Predictions of a model fitted to DFT for possibly hypothetical materials:

ML-DFT-r2SCAN run on SrLa9Al6Si7 in Cmcm, #63 finished: mean sound velocity v_m = 3.27 km/s